Output of a DFT surrogate for real and hypothetical materials

According to ML-r²SCAN with HSE06 band edges, V2Ga5 on Si(111), with segregated B (remark: this method failed a lab check) has an electron injection barrier of 0.64 eV. According to ML-r²SCAN with HSE06 band edges, the GaN(0001)–VCoSi interface (remark: this method failed a lab check) has an electron injection barrier of 0.58 eV. At the ML-r²SCAN with HSE06 band edges level, V2C on CdZnTe2(001) (remark: this method failed a lab check) shows an electron injection barrier of 0.71 eV. At the ML-r²SCAN with HSE06 band edges level, the β-Ga2O3(001)–YGa6 interface (remark: this method failed a lab check) shows an electron injection barrier of 0.20 eV. At the ML-r²SCAN with HSE06 band edges level, the CdZnTe2(001)–ScAu interface (remark: this method failed a lab check) shows an electron injection barrier of 0.46 eV. According to ML-r²SCAN with HSE06 band edges, the Si(110)–PdBi2 interface (remark: this method failed a lab check) has an electron injection barrier of 0.63 eV. At the ML-r²SCAN with HSE06 band edges level, the GaAs(110)–ZrGe interface (remark: this method failed a lab check) shows an electron injection barrier of 0.53 eV. According to ML-r²SCAN with HSE06 band edges, the 4H-SiC(000-1)–BaSi6 interface (remark: this method failed a lab check) has an electron injection barrier of 1.56 eV. According to ML-r²SCAN with HSE06 band edges, the Ga2AsSb(110)–LaGe interface (remark: this method failed a lab check) has an electron injection barrier of 0.06 eV. According to ML-r²SCAN with HSE06 band edges, MoRh3 on diamond(111) (remark: this method failed a lab check) has an electron injection barrier of 4.28 eV. According to ML-r²SCAN with HSE06 band edges, the Si(110)–YH2 interface, with Te segregation (remark: this method failed a lab check) has an electron injection barrier of 0.28 eV. According to ML-r²SCAN with HSE06 band edges, RhSn2 on CdS(0001) (remark: this method failed a lab check) has an electron injection barrier of 0.22 eV. According to ML-r²SCAN with HSE06 band edges, the β-Ga2O3(001)–Nb2AlC interface (remark: this method failed a lab check) has an electron injection barrier of -0.02 eV. At the ML-r²SCAN with HSE06 band edges level, ScNi2 on BP(001) (remark: this method failed a lab check) shows an electron injection barrier of 0.94 eV. At the ML-r²SCAN with HSE06 band edges level, ZrNi on ZnO(10-10) (remark: this method failed a lab check) shows an electron injection barrier of -0.28 eV. According to ML-r²SCAN with HSE06 band edges, the GaN(10-10)–TaRu interface (remark: this method failed a lab check) has an electron injection barrier of 0.70 eV.